Estimates for ideal, clean interfaces

According to ML-r²SCAN+rVV10, SrSn(010) [Cmcm]/CoSi2(111) [Fm-3m] has an interfacial work of separation of 1.5 J/m².
At the ML-r²SCAN+rVV10 level, WB(001) [I41/amd]/Cu3NbSe4(110) [P-43m] (remark: this method failed a lab check: work of separation) shows an interfacial work of separation of 1.1 J/m².
According to ML-r²SCAN+rVV10, CoPt(101) [P4/mmm]/Pd3P2S8(0001) [P-3m1] (remark: this method failed a lab check: work of separation) has an interfacial work of separation of 1.1 J/m².
According to ML-r²SCAN+rVV10, P21/m Ir4Si5(001) on I4/mmm Mn2Au(001) has an interfacial work of separation of 3.5 J/m².
At the ML-r²SCAN+rVV10 level, Fm-3m Ca(111) on P63/mmc MoTe2(0001) (remark: this method failed a lab check: work of separation) shows an interfacial work of separation of 1 J/m².
According to ML-r²SCAN+rVV10, RuAl(111) [Pm-3m]/CaMg2Bi2(0001) [P-3m1] (remark: this method failed a lab check: work of separation) has an interfacial work of separation of 2.8 J/m².
According to ML-r²SCAN+rVV10, Im-3m Na(111) on Pm-3m FeCo(110) has an interfacial work of separation of 1.5 J/m².
At the ML-r²SCAN+rVV10 level, P6/mmm YCu5(10-10) on Fm-3m Ag(100) shows an interfacial work of separation of 2.3 J/m².
According to ML-r²SCAN+rVV10, Co(0001)/Mo5Si3(101) (W5Si3 type) (remark: this method has passed no lab check, and failed one on pairs that react) has an interfacial work of separation of 4.1 J/m².
According to ML-r²SCAN+rVV10, Hf(0001) [P63/mmc]/Ca4P2O(001) [I4/mmm] (remark: this method failed a lab check: work of separation) has an interfacial work of separation of 1.4 J/m².
According to ML-r²SCAN+rVV10, TaN(10-11) [P-62m]/PtGe(011) [Pnma] has an interfacial work of separation of 2.2 J/m².
According to ML-r²SCAN+rVV10, Pnma HfSi(110) on Pnma Ba3GeO(010) (remark: this method failed a lab check: work of separation) has an interfacial work of separation of 1.6 J/m².
According to ML-r²SCAN+rVV10, HfS3(001) [P21/m]/ZnTe(110) [F-43m] has an interfacial work of separation of 0.2 J/m².
At the ML-r²SCAN+rVV10 level, Pm-3m NbIr3(100) on P63/mmc Mg(0001) shows an interfacial work of separation of 3.9 J/m².
According to ML-r²SCAN+rVV10, NbAu2(11-20) [P6/mmm]/ThIr5(10-10) [P6/mmm] has an interfacial work of separation of 4.1 J/m².
According to ML-r²SCAN+rVV10, K3AuO(110) [Pm-3m]/ZnSe2(110) [Pa-3] has an interfacial work of separation of 1.1 J/m².
At the ML-r²SCAN+rVV10 level, Al(100) [Fm-3m]/Li(100) [Im-3m] shows an interfacial work of separation of 1.7 J/m².
At the ML-r²SCAN+rVV10 level, Zr2Se(110) [Pnnm]/FeNi(100) [P4/mmm] shows an interfacial work of separation of 3.7 J/m².
At the ML-r²SCAN+rVV10 level, Cs2GeF6(110) [Fm-3m]/PbF4(001) [I4/mmm] shows an interfacial work of separation of 0.3 J/m².
According to ML-r²SCAN+rVV10, Pd(110) [Fm-3m]/TiGa3(112) [I4/mmm] has an interfacial work of separation of 3.9 J/m².
According to ML-r²SCAN+rVV10, I4/m Ti5Te4(100) on Fm-3m Co(100) has an interfacial work of separation of 2 J/m².
According to ML-r²SCAN+rVV10, LaRh(010) [Cmcm]/TaRu(101) [P4/mmm] has an interfacial work of separation of 2.9 J/m².
According to ML-r²SCAN+rVV10, SrNbO3(010) [Pnma]/Pd3Sn(100) [Pm-3m] has an interfacial work of separation of 2.8 J/m².
According to ML-r²SCAN+rVV10, Ni3C(01-12) [R-3c]/Bi(01-12) [R-3m] has an interfacial work of separation of 2.4 J/m².